# Estimates from a network trained on simulations

Q: What does ML-r²SCAN give for the NbNi₁₂Si₃(001) surface [No. 123]?
A: The work function is 4.8 eV.

Task: estimate the ML-r2SCAN+rVV10 result for KHg2InS4 [I222].
Answer: directionally averaged lattice thermal conductivity κl at 300 K for a monoisotopic composition (Peierls–Boltzmann equation, r2SCAN) 0.8 W/m·K

Task: estimate the ML-r²SCAN result for PdRu5Mg4 [C2/m].
Answer: formation energy per atom -0.1 eV atom⁻¹

Task: estimate the ML-r2SCAN+rVV10 with HSE06 band edges result for Pm-3m RuAl(100) on R-3c GaF3(11-20), fit 2 (remark: this method failed a lab check).
Answer: n-type Schottky barrier 1.3 eV

Task: estimate the ML-r²SCAN result for CrFe2Ni9 [P4/mmm].
Answer: ωp 3.8 eV

Task: estimate the ML-r2SCAN+rVV10 with HSE06 band edges result for magnesium aluminate (110) on top of PbTi₃O₇ (001).
Answer: valence-band edge of the film above that of the substrate -1.2 eV

Task: estimate the ML-r²SCAN result for non-crystalline Si₀.₅₈Al₀.₃₈B₀.₀₄O₁.₃₅N₀.₃ (remark: a learned potential made the glass).
Answer: DC dielectric constant 6.1

Q: What does ML-r²SCAN give for the MnTa₃B₄O₁₆(011) surface [No. 21]?
A: The IP is 7.4 eV.